Estimated by a model fitted to DFT

formula, space group, case, method, remark, result
ordered Hf₀.₅Zr₀.₅O₂, #7, "(W_Hf + Na_Hf) complex, chemically ordered alloy", ML-estimated DFT-HSE06, shallow levels aren't counted, charge-state transition level (5−/6−) referenced to the VBM 5.39 eV
beta-silicon nitride, -, (Zn_Si + Na_Si) complex, surrogate DFT-HSE06, -, pairing energy (isolated defects minus complex) for (Na_Si–Zn_Si)⁴⁻ formed from Na_Si²⁻ + Zn_Si²⁻ -1.35 eV
m-zirconia, -, (Nb_Zr + Mg_Zr) complex, estimated DFT-HSE06, shallow levels aren't counted, charge-state transition level (−/2−) referenced to the VBM 4.24 eV
theta-alumina, #12, (Nb_Al + Nb_Al) complex, surrogate DFT-HSE06, shallow levels aren't counted, charge-state transition level (+/0) referenced to the VBM 4.34 eV
monoclinic hafnium oxide, -, (Oᵢ + Mn_Hf) complex, estimated DFT-HSE06, -, pairing energy (isolated defects minus complex) for neutral pair from neutral constituents 0.51 eV
cubic yttrium oxide, -, (Vac_Y + Be_Y) complex, ML-predicted DFT-HSE06, -, pairing energy (isolated defects minus complex) for neutral pair from neutral constituents 1.45 eV
wurtzite aluminum nitride, -, (Feᵢ + Ga_Al) complex, estimated DFT-HSE06, -, pairing energy (isolated defects minus complex) for (Ga_Al–Feᵢ)⁰ formed from Ga_Al⁰ + Feᵢ⁰ 0.11 eV
gallium oxide (Ga₂O₃), #12, "migration of the Lu_Ga–Vac_Ga pair, β-phase, 3- charge state", surrogate DFT-r2SCAN, -, migration barrier 2.14 eV
zinc selenide (ZnSe), #216, "interstitial Au diffusion, zinc-blende, 1- charge state", ML-predicted DFT-HSE06, -, migration barrier 0.78 eV
rutile germanium dioxide, #136, (Sn_Ge + Ca_Ge) complex, estimated DFT-HSE06, shallow levels aren't counted, acceptor ionization energy (0/−) 1.03 eV
zinc-blende gallium phosphide, #216, (Ca_Ga + Ag_Ga) complex, estimated DFT-HSE06, -, pairing energy (isolated defects minus complex) for Fermi energy at the conduction band edge -0.63 eV
4H-silicon carbide, #186, (Zr_Si + S_C) complex, surrogate DFT-HSE06, -, pairing energy (isolated defects minus complex) for (S_C–Zr_Si)⁰ formed from S_C⁰ + Zr_Si⁰ 1.26 eV
diamond cubic Si, Fd-3m, Br on Si's site next to interstitial C, ML-predicted DFT-HSE06, -, pairing energy (isolated defects minus complex) for (Br_Si–Cᵢ)²⁺ formed from Br_Si²⁺ + Cᵢ⁰ 1.63 eV
zinc-blende gallium arsenide, #216, (Fᵢ + Hf_Ga) complex, ML-DFT-HSE06, -, pairing energy (isolated defects minus complex) for Fermi energy at the conduction band edge 0.68 eV
indium oxide (In₂O₃), #206, "interstitial C diffusion, bixbyite, 2+ charge state", ML-predicted DFT-HSE06, -, migration barrier 1.55 eV
titanium nitride (TiN), #225, "migration of the S_Ti–Vac_Ti pair, rock-salt", ML-DFT-r2SCAN, -, migration barrier 3.77 eV
sinoite (disilicon dinitride oxide), -, (Kᵢ + Te_O) complex, estimated DFT-HSE06, shallow levels aren't counted, charge-state transition level (2+/+) referenced to the VBM 0.54 eV
low quartz (silica), -, (Sb_Si + Al_Si) complex, ML-estimated DFT-HSE06, -, pairing energy (isolated defects minus complex) for neutral pair from neutral constituents 4.63 eV
c-boron nitride, -, (Clᵢ + In_B) complex, ML-estimated DFT-HSE06, shallow levels aren't counted, donor ionization energy (+/0) 2.21 eV
rutile SnO2, P42/mnm, Al on Sn's site next to La on Sn's site, ML-estimated DFT-HSE06, -, pairing energy (isolated defects minus complex) for neutral pair from neutral constituents 1.14 eV
IGZO (InGaZnO₄), #10, "(Oᵢ + Sb_Zn) complex, chemically ordered alloy", ML-DFT-HSE06, -, pairing energy (isolated defects minus complex) for (Sb_Zn–Oᵢ)⁺ formed from Sb_Zn⁺ + Oᵢ⁰ 1.63 eV
hexagonal gallium nitride, -, (Re_Ga + Be_Ga) complex, estimated DFT-HSE06, -, pairing energy (isolated defects minus complex) for neutral pair from neutral constituents 2.75 eV
Cu2O, Pn-3m, In on Cu's site next to S on O's site, ML-estimated DFT-HSE06, -, pairing energy (isolated defects minus complex) for (In_Cu–S_O)⁺ formed from In_Cu⁺ + S_O⁰ -0.07 eV
carbon (C), #227, "interstitial vanadium diffusion, diamond-cubic, 3+ charge state", surrogate DFT-r2SCAN, -, migration barrier 2.6 eV